Surrogate-model predictions

Q: What does ML-estimated DFT (r2SCAN) give for diffusion of the Nb_In-v_In complex in zinc-blende indium phosphide (singly negative)?
A: The migration barrier is 1.79 eV.

Task: estimate the surrogate DFT (r2SCAN) result for titanium interstitial migration in 4H-silicon carbide (net charge +4).
Answer: migration barrier 2.59 eV

Task: estimate the ML-DFT (r2SCAN) result for diffusion of the N_O-v_O complex in monoclinic hafnium oxide (singly negative).
Answer: migration barrier 3.01 eV

Q: What does ML-estimated DFT (r2SCAN) give for molybdenum interstitial migration in anatase titanium dioxide (net charge +4)?
A: The migration barrier is 1.72 eV.

Q: What does ML-predicted DFT (r2SCAN) give for tungsten interstitial migration in bixbyite yttrium oxide (triply positive)?
A: The migration barrier is 2.1 eV.

Q: What does ML-DFT (r2SCAN) give for vanadium interstitial migration in bixbyite scandium oxide (doubly positive)?
A: The migration barrier is 2.33 eV.

Task: estimate the ML-predicted DFT (r2SCAN) result for Lu migration by the vacancy mechanism in Nb in Im-3m (bcc, on Nb's site, paired with a vacancy of Nb).
Answer: migration barrier 1.13 eV

Task: estimate the estimated DFT (r2SCAN) result for Be migration by the interstitial mechanism in ZnSe in F-43m (zinc-blende, charge +2).
Answer: migration barrier 0.69 eV

Task: estimate the ML-DFT (r2SCAN) result for indium interstitial migration in β-gallium oxide (singly positive).
Answer: migration barrier 0.97 eV

Q: What does ML-predicted DFT (r2SCAN) give for hafnium interstitial migration in monoclinic zirconia (net charge 0)?
A: The migration barrier is 2.58 eV.

Task: estimate the estimated hybrid DFT (HSE06) result for diffusion of the W_Ga-v_Ga complex in zinc-blende gallium arsenide (net charge 0).
Answer: migration barrier 2.26 eV

Q: What does ML-hybrid DFT (HSE06) give for vacancy-mediated vanadium diffusion on the carbon sublattice in diamond-cubic carbon (singly negative)?
A: The migration barrier is 7.59 eV.

Task: estimate the ML-estimated DFT (r2SCAN) result for diffusion of the Cu_Si-v_Si complex in orthorhombic nickel monosilicide.
Answer: migration barrier 1.66 eV

Q: What does estimated DFT (r2SCAN) give for Sn migration by the interstitial mechanism in WS2 in P63/mmc (bulk 2H, charge 0)?
A: The migration barrier is 1.15 eV.

Task: estimate the surrogate DFT (r2SCAN) result for diffusion of the Nb_Ge-v_Ge complex in diamond-cubic germanium (net charge 0).
Answer: migration barrier 1.36 eV

Q: What does ML-estimated DFT (r2SCAN) give for diffusion of the Nb_Zn-v_Zn complex in wurtzite zinc oxide (singly positive)?
A: The migration barrier is 1.77 eV.

Task: estimate the surrogate DFT (r2SCAN) result for platinum interstitial migration in rhombohedral yttrium oxyfluoride (net charge 0).
Answer: migration barrier 1.41 eV

Task: estimate the surrogate hybrid DFT (HSE06) result for Li migration by the vacancy mechanism in La2O3 in P-3m1 (hexagonal, on La's site, paired with a vacancy of La, charge -5).
Answer: migration barrier 1.13 eV

Q: What does ML-estimated hybrid DFT (HSE06) give for antimony interstitial migration in orthorhombic yttrium fluoride (triply positive)?
A: The migration barrier is 1.6 eV.

Task: estimate the ML-predicted DFT (r2SCAN) result for diffusion of the O_Cu-v_Cu complex in fcc copper.
Answer: migration barrier 0.78 eV

Task: estimate the ML-hybrid DFT (HSE06) result for diffusion of the Te_O-v_O complex in tetragonal tin monoxide (net charge 0).
Answer: migration barrier 2.39 eV

Task: estimate the estimated DFT (r2SCAN) result for silicon interstitial migration in zinc-blende ZnTe (net charge 0).
Answer: migration barrier 0.59 eV

Task: estimate the ML-estimated DFT (r2SCAN) result for diffusion of the Cl_O-v_O complex in bixbyite indium oxide (singly positive).
Answer: migration barrier 2.69 eV

Task: estimate the ML-DFT (r2SCAN) result for diffusion of the N_As-v_As complex in zinc-blende aluminum arsenide (doubly negative).
Answer: migration barrier 2.63 eV

Q: What does ML-predicted DFT (r2SCAN) give for diffusion of the Nb_Ga-v_Ga complex in zinc-blende gallium phosphide (singly negative)?
A: The migration barrier is 2.2 eV.

Task: estimate the ML-DFT (r2SCAN) result for manganese interstitial migration in zinc-blende cadmium telluride (singly positive).
Answer: migration barrier 0.49 eV

Task: estimate the ML-estimated DFT (r2SCAN) result for vanadium interstitial migration in zinc-blende ZnS (triply positive).
Answer: migration barrier 1.31 eV

Task: estimate the ML-hybrid DFT (HSE06) result for germanium interstitial migration in wurtzite gallium nitride (net charge 0).
Answer: migration barrier 1.26 eV

Task: estimate the ML-estimated DFT (r2SCAN) result for arsenic interstitial migration in tetragonal strontium titanate (singly negative).
Answer: migration barrier 1.01 eV

Q: What does ML-estimated DFT (r2SCAN) give for hafnium interstitial migration in fluorite-type calcium fluoride (net charge +4)?
A: The migration barrier is 2.91 eV.

Task: estimate the ML-DFT (r2SCAN) result for diffusion of the S_O-v_O complex in α-quartz silica (doubly negative).
Answer: migration barrier 5.1 eV

Task: estimate the estimated hybrid DFT (HSE06) result for diffusion of the C_N-v_N complex in orthorhombic disilicon dinitride oxide (doubly positive).
Answer: migration barrier 3.91 eV